Machine-learning estimates, not calculations

{"compound": "zinc-blende GaP", "space_group": "F-43m", "system": "vacancy on the phosphorus site paired with an oxygen interstitial", "method": "ML-estimated HSE06", "remark": "shallow levels aren't counted", "thermodynamic charge transition level (+1/-1) from the valence band [eV]": 1.23}
{"compound": "3C-SiC", "system": "S on the C sublattice and the Cu_i defect side by side", "method": "ML-predicted HSE06", "remark": "shallow levels aren't counted", "(+3/+1) level measured from the valence band maximum [eV]": 1.13}
{"compound": "fluorite CaF2", "system": "H at an interstitial site as a nearest neighbour of an interstitial C atom", "method": "surrogate HSE06", "remark": "shallow levels aren't counted", "transition level for -1/-2 relative to the VBM [eV]": 7.66}
{"compound": "β-Ga2O3", "space_group": "C2/m", "system": "Cl on the O site next to a Cr interstitial", "method": "estimated HSE06", "remark": "shallow levels aren't counted", "+3/+2 level relative to the VBM [eV]": 2.39}
{"compound": "wurtzite GaN", "system": "As_N-Na_Ga complex", "method": "ML-HSE06", "remark": "shallow levels aren't counted", "+3/+2 level relative to the VBM [eV]": 0.15}
{"compound": "bulk 2H-MoS2", "system": "O on S's site next to Zn on Mo's site", "method": "ML-HSE06", "remark": "shallow levels aren't counted", "transition level above valence band (0/-1) [eV]": 0.3}
{"compound": "hexagonal La2O3", "system": "substitutional carbon on the oxygen sublattice next to a nickel interstitial", "method": "estimated HSE06", "remark": "shallow levels aren't counted", "energy of the -1/-2 transition above the valence band top [eV]": 3.63}
{"compound": "rhombohedral LaAlO3", "space_group": "R-3c", "system": "extra Cl atom between lattice sites and Ge occupying one Al site side by side", "method": "surrogate HSE06", "remark": "shallow levels aren't counted", "+1/0 ionization level above the VBM [eV]": 2.97}
{"compound": "ceria (CeO2)", "system": "La on Ce's site next to Y on Ce's site", "method": "surrogate HSE06", "remark": "shallow levels aren't counted", "ε(0/-2) above the valence band maximum [eV]": 0.99}
{"compound": "monoclinic ZrO2", "system": "substitutional In on the Zr sublattice paired with Sc at a Zr site", "method": "ML-predicted HSE06", "remark": "shallow levels aren't counted", "thermodynamic 0/-2 level above the valence band [eV]": 1.17}
{"compound": "InGaZnO4", "space_group": "P2/m", "system": "Al on the Zn site paired with Li in place of one In atom, an ordered alloy", "method": "ML-predicted HSE06", "remark": "shallow levels aren't counted", "position of the 0/-1 level above the VBM [eV]": 0.77}
{"compound": "2H-WS2", "space_group": "P63/mmc", "system": "Na_W substitution paired with a Sn atom occupying a W site", "method": "ML-predicted HSE06", "remark": "shallow levels aren't counted", "-1/-2 ionization level above the VBM [eV]": 0.6}
{"compound": "zinc-blende GaAs", "space_group": "F-43m", "system": "lutetium replacing a gallium atom beside copper substituting for gallium", "method": "ML-predicted HSE06", "remark": "shallow levels aren't counted", "ε(0/-1) above the valence band maximum [eV]": 0.21}
{"compound": "sapphire (Al2O3)", "system": "Ga on Al's site next to interstitial Cr", "method": "estimated HSE06", "remark": "shallow levels aren't counted", "transition level above valence band (0/-1) [eV]": 6.82}
{"compound": "tetragonal SrTiO3", "system": "Ga_Sr-P_O complex", "method": "surrogate HSE06", "remark": "shallow levels aren't counted", "0/-2 thermodynamic level (from VBM) [eV]": 3.34}
{"compound": "zinc-blende AlAs", "space_group": "F-43m", "system": "S on the As sublattice immediately neighbouring one Cu atom in an interstitial position", "method": "estimated HSE06", "remark": "shallow levels aren't counted", "ε(+2/0) above the valence band maximum [eV]": 1.37}
{"compound": "diamond-cubic Ge", "space_group": "Fd-3m", "system": "substitutional Se dopant next to vanadium in an interstitial position", "method": "ML-predicted HSE06 hybrid DFT", "remark": "shallow levels aren't counted", "transition level above valence band (+2/+1) [eV]": 0.31}
{"compound": "anatase TiO2", "space_group": "I41/amd", "system": "F interstitial adjacent to Be on the Ti sublattice", "method": "ML-predicted HSE06", "remark": "shallow levels aren't counted", "-1/-3 ionization level above the VBM [eV]": 1.64}
{"compound": "alpha-quartz SiO2", "space_group": "P3_221, no. 154", "system": "complex formed by a vanadium interstitial and a sodium interstitial", "method": "estimated HSE06", "remark": "shallow levels aren't counted", "double donor level (+2/+1) above E_v [eV]": 4.18}
{"compound": "wurtzite AlN", "system": "W_Al-Be_i pair", "method": "ML-predicted HSE06", "remark": "shallow levels aren't counted", "transition level above valence band (-1/-2) [eV]": 5.43}
{"compound": "h-BN", "system": "B_N-Sc_B complex", "method": "ML-estimated HSE06", "remark": "shallow levels aren't counted", "0/-1 ionization level above the VBM [eV]": 3.31}
{"compound": "β-Si3N4", "system": "barium replacing a silicon atom next to a manganese interstitial", "method": "estimated HSE06", "remark": "shallow levels aren't counted", "(+1/0) level measured from the valence band maximum [eV]": 1.59}
{"compound": "HfO2", "space_group": "Pca21", "system": "W on the Hf site paired with Y in place of one Hf atom", "method": "ML-predicted HSE06", "remark": "shallow levels aren't counted", "-2/-4 charge-state transition energy above the VBM [eV]": 5.27}
{"compound": "bixbyite In2O3", "space_group": "Ia-3", "system": "substitutional Ag on the In site in the first coordination shell of an empty O lattice site", "method": "surrogate HSE06", "remark": "shallow levels aren't counted", "transition level above valence band (+2/+1) [eV]": 0.39}